# Machine-learning estimates (not first-principles results)

formula & symmetry & method & elastic tensor component C$_{66}$ [GPa] \\
\hline
intermetallic SrScMgRu & P4mm, tetragonal & ML-r²SCAN & 30.8 \\